# ML estimates (not first-principles results)

non-crystalline 65.9TeO₂–9.9Bi₂O₃–17.6ZrO₂–6.6SiO₂ (mol%) | ML-r2SCAN+rVV10 (remark: a learned potential made the glass) | elastic modulus 49.4 GPa
amorphous Fe59P26Si15 | ML-r2SCAN (remark: a learned potential made the glass; the modulus is about 15% above a fully relaxed glass's) | elastic modulus 163 GPa
non-crystalline 69.3SnO₂–23.5In₂O₃–7.2Ga₂O₃ (mol%) | ML-r2SCAN+rVV10 (remark: a learned potential made the glass) | elastic modulus 121 GPa
non-crystalline Fe₃₄Co₂₄B₄₂ | ML-r2SCAN (remark: a learned potential made the glass; the modulus is about 15% above a fully relaxed glass's) | elastic modulus 227 GPa
amorphous Si56Al31Ir13 oxide | ML-r2SCAN+rVV10 (remark: a learned potential made the glass) | elastic modulus 79 GPa
non-crystalline Ta₅₇B₄₃ | ML-r2SCAN (remark: a learned potential made the glass; the modulus is about 15% above a fully relaxed glass's) | elastic modulus 274 GPa
non-crystalline 52TiO₂–43HfO₂–5GeO₂ (mol%) | ML-r2SCAN+rVV10 (remark: a learned potential made the glass) | elastic modulus 131 GPa
non-crystalline N₄₈Ta₃₅P₁₀H₇ (mass density 1.827 g cm⁻³) | ML-r2SCAN+rVV10 (remark: a learned potential made the glass) | elastic modulus 129 GPa